Ba₅Se₄Te (space group Immm, orthorhombic) / ML-r²SCAN and r²SCAN+rVV10 / electronic polarizability αe: 52 Å³ per formula unit
Ti3Ni4Sb2As2 (space group I-42m) / ML-DFT (r2SCAN) / electronic polarizability αe: 39 Å³ per formula unit
NbMn₂TiO₈ (space group P1̄, triclinic) / ML-hybrid DFT (HSE06) / electronic polarizability αe: 20 Å³ per formula unit
NdPrF₆ (space group Cmce, orthorhombic) / ML-hybrid DFT (HSE06) / electronic polarizability αe: 9 Å³ per formula unit
ZnCl2 (space group R-3m) / ML-r²SCAN+U+rVV10 and HSE06 / electronic polarizability αe: 6.4 Å³ per formula unit
SrMnBiO₅ (space group C2/c, monoclinic) / ML-hybrid DFT (HSE06) / electronic polarizability αe: 16 Å³ per formula unit
cesium monofluorophosphate (space group Pnma, orthorhombic) / ML-hybrid DFT (HSE06) / electronic polarizability αe: 10 Å³ per formula unit
C6H6NiCl2N2O (space group Pc) / ML-r²SCAN and r²SCAN+rVV10 / electronic polarizability αe: 20 Å³ per formula unit
SnCaBaTe₃ (space group Cm, monoclinic) / ML-hybrid DFT (HSE06) / electronic polarizability αe: 37 Å³ per formula unit
Si₈H₁₀MnS₁₂ (space group P1̄, triclinic) / ML-r²SCAN+rVV10 and HSE06 / electronic polarizability αe: 61 Å³ per formula unit
Hg₂CaTeO₆ (space group P4̄m2, tetragonal) / ML-hybrid DFT (HSE06) / electronic polarizability αe: 18 Å³ per formula unit
TiAgTeO₆ (space group P2₁/c, monoclinic) / ML-DFT (r2SCAN) / electronic polarizability αe: 17 Å³ per formula unit
AlYO₄ (space group I4₁22, tetragonal) / ML-hybrid DFT (HSE06) / electronic polarizability αe: 7 Å³ per formula unit
Rh₃CuCa₂O₈ (space group Cm, monoclinic) / ML-hybrid DFT (HSE06) / electronic polarizability αe: 30 Å³ per formula unit
CuNbF6 (space group R-3) / ML-hybrid DFT (HSE06) / electronic polarizability αe: 12 Å³ per formula unit
V₂Cu₂Tl₃O₈ (space group P1̄, triclinic) / ML-hybrid DFT (HSE06) / electronic polarizability αe: 34 Å³ per formula unit
AlRbO₃ (space group P2₁/c, monoclinic) / ML-DFT (r2SCAN) / electronic polarizability αe: 6.3 Å³ per formula unit
Sr2YPO6 (space group P21/c) / ML-hybrid DFT (HSE06) / electronic polarizability αe: 13 Å³ per formula unit
BaDy2O4 (space group Pnma) / ML-DFT (r2SCAN) / electronic polarizability αe: 13 Å³ per formula unit
PuRbF₄ (space group Pnma, orthorhombic) / ML-hybrid DFT (HSE06) / electronic polarizability αe: 7 Å³ per formula unit
Be₄Mg₃CO₂N₂ (space group R3̄m, rhombohedral) / ML-hybrid DFT (HSE06) / electronic polarizability αe: 11 Å³ per formula unit
Li2MnF6 (space group P42/mnm) / ML-r²SCAN+U and HSE06 / electronic polarizability αe: 7 Å³ per formula unit
CuYb₂BaO₅ (space group Pnma, orthorhombic) / ML-r²SCAN and HSE06 / electronic polarizability αe: 15 Å³ per formula unit
NdAgSe₂ (space group R3̄m, rhombohedral) / ML-hybrid DFT (HSE06) / electronic polarizability αe: 17 Å³ per formula unit